Surrogate-model predictions

P substituting for Zr complexed with Sr substituting for Zr in baddeleyite (ZrO2) was studied in ML-HSE06 hybrid DFT (remark: shallow levels aren't counted), where its transition level (-/3-) above E_v equals 4.57 eV.

Cu substituting for Hf complexed with N substituting for O in ferroelectric orthorhombic HfO2 was studied in surrogate HSE06 hybrid DFT (remark: shallow levels aren't counted), where its transition level (3-/4-) above E_v equals 3.33 eV.

Within ML-estimated HSE06 hybrid DFT, Cd substituting for Ga complexed with Mn in an interstitial position in zinc-blende GaAs (remark: shallow levels aren't counted) is found to have a donor level (+/0) above E_v of 0.67 eV.